Machine-learning estimates, not calculations

Pbam Ru5Si3(100) on I4/mmm Pa(101) by ML-r2SCAN+rVV10 => work of separation (WoS) 6 J m-2